Estimates, from a fitted model

Columns: ML-estimated band gap [eV]; ML-estimated ion-clamped dielectric constant
Ge0.08Pb0.92Se, 0.23 22.7
Cs2BaSn3Ge3Se11, 1.85 6.7
Al2Gd2GeO8, 6.01 3.49
Al0.1B0.9N, 5.72 3.88
Ti3Tl8GeS12, 1.69 7.5
Pr2Zn2BrO9, 3.04 3.67
Ba4SbPO, 1.01 7.7
Tm(CuS)3, 1.62 8.1